Estimated by a model fitted to DFT

Al-terminated AlB₂(0001)/Pd(111) interface by ML-r²SCAN+rVV10 (remark: this method has passed no lab check, and failed one on pairs that react) → work of separation (WoS) 4.88 J/m²